Estimates from a network trained on simulations for real and hypothetical materials

* (010)-oriented Pt2ScTi surface (Cmcm, no. 63): ML-r2SCAN work function Φ 3.61 eV
* Mg4CdS5 (I-4m2), In on Cd's site, in the growth that favours it most: ML-r²SCAN with HSE06 band edges (remark: further charges may be stable) midgap formation energy -0.24 eV
* InPt2RuSn2Y3 (Amm2, no. 38): ML-r2SCAN plasma frequency ωp 3.11 eV
* Ti(O) alloy at 550 K: ML-r2SCAN free energy of grain boundary segregation -0.09 eV
* monolayer MoSi2N4 on Cd(10-10): ML-r²SCAN+rVV10 with HSE06 band edges (remark: this method failed a lab check) n-type Schottky barrier 0.32 eV
* BaCu2Zn9 (I41/amd): ML-r2SCAN estimated band gap 0.00 eV
* melt-quenched amorphous 81SiO2–19PbO (mol%): ML-r2SCAN (remark: a learned potential made the glass) DC dielectric constant 6.03
* O4Ra2Sn (I4/mmm, no. 139), neutral Sn vacancy (V_Sn), Sn-rich: ML-r2SCAN formation energy 9.98 eV
* CaPdSr4 (C2/c, no. 15): ML-r2SCAN formation enthalpy -0.20 eV atom⁻¹
* Sr0.5Ca0.5Zr0.75Hf0.25O3/PbZr0.75Sn0.25O3 (substrate: AgNbO3(001)): an ML model of a dielectric-dependent hybrid + SOC (remark: this method failed a lab check) valence band offset ΔEv (positive if lower in PbZr0.75Sn0.25O3) -1.16 eV
* silver thioarsenate (Ag3AsS4) (Pmn21, no. 31), neutral As vacancy (V_As), As-rich: ML-r2SCAN formation energy 2.77 eV
* Rb2Sr8Te9 (R-3m): ML-r2SCAN formation enthalpy -1.90 eV atom⁻¹
* melt-quenched amorphous 88.9SiO2–11.1Y2O3 (mol%): ML-r2SCAN (remark: a learned potential made the glass) estimated band gap (tail states included) 4.82 eV
* YSb on CdSe(000-1): ML-r2SCAN interfacial energy γ -0.94 J/m2
* (001)-oriented ordered Mg0.5Hg0.25Cd0.25Se surface (P-4m2, no. 115): ML-r²SCAN+rVV10 surface energy γ 0.44 J/m2
* Os(0001) on NbSi2(0001) (C40 structure): ML-r²SCAN+rVV10 (remark: this method failed a lab check) interface separation energy 5.35 J/m2